# Properties predicted by machine learning for real and hypothetical materials (not calculations)

| formula | symmetry | system | functional | remark | transition level above valence band (0/-1) [eV] |
|---|---|---|---|---|---|
| titanite-type TaAlCaO5 | - | substitutional nitrogen on the oxygen site (NO) | ML-r2SCAN with HSE06 band edges | further charges may be stable | 2.12 |
| GaAlP2 | I-42d | C on P's site | ML-r2SCAN with HSE06 band edges | further charges may be stable | 0.05 |
| SnBeAs2 | I-42d | substitutional molybdenum on the arsenic site (MoAs) | ML-r2SCAN with HSE06 band edges | further charges may be stable | 0.66 |
| TlKF2 | P21/m | interstitial fluorine (F_i) | ML-r2SCAN with HSE06 band edges | further charges may be stable | 1.12 |